Rough figures, taken from calculations and perturbed at random

Q: What does approximate HSE06 give for F on O's site next to Ti on Hf's site in HfZrO4 (Pc) (an ordered alloy)?
A: The depth of the +1/0 level below the CBM is 2.38 eV.